Calculated results with some random noise added

- alpha-Al2O3, complex of substitutional F on the O sublattice and an Al vacancy: approximate HSE06 (remark: v_Al can rearrange into a lower defect) stabilization energy of the pair in F_O(+1) + v_Al(-1) → F_O–v_Al(0) 1.38 eV
- Hf0.5Zr0.5O2 in hafnia's polar orthorhombic form, with Hf and Zr in alternate (001) planes, Y-on-Zr substitution in the first coordination shell of substitutional Y on the Hf site: approximate HSE06 binding energy at E_F = mid-gap 0.36 eV
- rock-salt MgO, Al_Mg-Al_Mg complex: approximate HSE06 binding energy of the +2 complex -0.51 eV
- silicon, one N atom in place of a host Si atom adjacent to a single Se atom replacing Si: approximate HSE06 binding energy with pair and constituents neutral 2.4 eV
- diamond, Be_C-N_C complex: approximate HSE06 binding energy (Fermi level at mid-gap) 4.2 eV
- anatase TiO2, 1NN complex of N substituting for O with the H_i defect: approximate HSE06 (remark: the host may rearrange around N_O–H_i(+8); N_O–H_i(+8) may not be converged; the host may rearrange around N_O(+7); N_O(+7) may not be converged) pair binding energy (N_O(+7) + H_i(+1) → N_O–H_i(+8)) -0.74 eV
- wurtzite GaN (P63mc), N interstitial directly beside the Ge-on-Ga substitution: approximate HSE06 energy lowering upon pairing, Ge_Ga(+1) + N_i(-1) → Ge_Ga–N_i(0) 0.75 eV
- monoclinic HfO2, C at an O site next to N in place of one O atom: approximate HSE06 (remark: a level of C_O–N_O may be missing) binding energy (positive if they attract) (between neutral defects) 3.29 eV
- 4H-SiC (P63mc), F on C's site next to vanadium (V, which isn't a vacancy) on Si's site: approximate hybrid DFT (HSE06) E_b for F_C³⁺ + vanadium_Si⁰ ⇌ (F_C–vanadium_Si)³⁺ (positive if bound) 0.99 eV
- cuprite Cu2O, nearest-neighbor pair of sodium in place of one copper atom and sodium in place of one copper atom: approximate HSE06 binding energy with the Fermi level at the conduction band's bottom -0.04 eV
- alpha-quartz SiO2 (P3221), carbon atom occupying a silicon site paired with a Ge_Si substitution: approximate HSE06 E_B (neutral) 0.31 eV
- SiGe, ordered as zinc blende (the real alloy is random), As at a Si site paired with a vacancy on the Ge site: approximate HSE06 (remark: As_Si–v_Ge(-1) can rearrange into a lower defect; v_Ge(-2) can rearrange into a lower defect) binding energy (attraction positive) for As_Si(+1) + v_Ge(-2) → As_Si–v_Ge(-1) 1.71 eV
- wurtzite ZnO, Sn_Zn-V_O complex: approximate HSE06 binding energy when E_F lies at the conduction band's bottom 0.71 eV
- zinc-blende GaAs, O on As's site next to Sn on Ga's site: approximate HSE06 binding energy of the neutral pair 1.33 eV
- zinc-blende InP, Be on In's site next to Si on In's site: approximate HSE06 binding energy of the complex formed via Be_In(-1) + Si_In(+1) → Be_In–Si_In(0) 0.1 eV
- bixbyite In2O3, first-neighbour pair formed by Mg substituting for In and one F atom in an interstitial position: approximate HSE06 (remark: Mg_In–F_i can rearrange into a lower defect; F_i can rearrange into a lower defect) Fermi-level-dependent binding energy at the conduction band's bottom -0.41 eV
- crystalline InGaZnO4, with Ga and Zn ordered in rows, Sn-on-Ga substitution directly beside one N atom in place of a host O atom: approximate HSE06 binding energy (positive if they attract) (between neutral defects) 1.04 eV
- hexagonal La2O3, N on O's site next to Y on La's site: approximate HSE06 (remark: the host may rearrange around N_O–Y_La(+4); N_O(+4) may not be converged) binding energy (positive if they attract) (N_O(+4) + Y_La(0) → N_O–Y_La(+4)) 0.4 eV
- hafnon, HfSiO4, first-neighbour pair formed by F on the O sublattice and P on the Si sublattice: approximate HSE06 binding energy of the neutral pair 4.19 eV
- CaF2 (Fm-3m), F_i interstitial beside a Na atom occupying a Ca site: approximate HSE06 binding energy associated with Na_Ca(-1) + F_i(0) → Na_Ca–F_i(-1) 0.57 eV
- 2H-WS2 (P63/mmc), vacant S site as a nearest neighbour of substitutional C on the S site: approximate HSE06 binding energy for all-neutral constituents 0.74 eV
- monoclinic ZrO2 (P21/c), magnesium at a zirconium site beside aluminum substituting for zirconium: approximate HSE06 (remark: the host may rearrange around Al_Zr–Mg_Zr(+1); the host may rearrange around Mg_Zr(+1)) complex binding energy, Al_Zr(0) + Mg_Zr(+1) → Al_Zr–Mg_Zr(+1) 1.32 eV
- cubic Y2O3 (Ia-3), one Zr atom in place of a host Y atom paired with H at an interstitial site at nearest-neighbour distance: approximate HSE06 binding energy associated with Zr_Y(0) + H_i(-1) → Zr_Y–H_i(-1) 0.21 eV
- β-Ga2O3, Ca on Ga's site next to Cl on O's site: approximate HSE06 binding energy (attraction positive) for Ca_Ga(+1) + Cl_O(+1) → Ca_Ga–Cl_O(+2) 0.67 eV